Properties predicted by machine learning (not first-principles results).

At the ML-r2SCAN level, CuInGeSe4 in I-4 shows a bulk modulus K of 36.0 GPa.